{"compound": "dizinc titanate", "space_group": "Ia3̄", "system": "pair of Zn_Ti and Ti_Zn antisite defects, charge: 0", "method": "ML-DFT (r2SCAN)", "total energy change on exchanging the positions of two nearby atoms [eV]": 1.17}